Surrogate-model predictions

With ML-HSE06, we obtain for I substituting for O next to In replacing a Hf atom in monoclinic HfO2 in P21/c a binding energy (positive if they attract) (Fermi level at mid-gap) of 0.94 eV.